Estimated by a model fitted to DFT

orthorhombic Na₂PtO₂(010)/tetragonal SrHCl(001) by ML-r²SCAN+rVV10 → work of separation W_sep 0.42 J m-2
rhombohedral Bi(0001)/pyrite-type PdSb₂(111) by ML-r²SCAN+rVV10 → work of separation W_sep 1.2 J m-2
fcc Pd(100)/orthorhombic perovskite NaMgF₃(101) by ML-r²SCAN+rVV10 (remark: this method failed a lab check: work of separation) → work of separation W_sep 0.67 J m-2
cubic YbHg(100)/cubic Mo₃Si(100) by ML-r²SCAN+rVV10 → work of separation W_sep 2.68 J m-2